Crystal  Symmetry  Functional  Young's modulus of elasticity [GPa]
BaNiRuO6  C2  ML-r²SCAN+U  89
Pt5ZrPd4  P4/mmm, tetragonal  ML-r2SCAN  187